Surrogate-model predictions

## TaO2(100) on top of TlBiTe2(0001)
ML-predicted r2SCAN+rVV10 results
remark: this method failed a lab check: work of separation
ideal work of separation (W_sep): 0.3 J/m2

## Y5Si3(10-10) on top of δ-NbN(100)
ML-predicted r2SCAN+rVV10 results
ideal work of separation (W_sep): 2.1 J/m2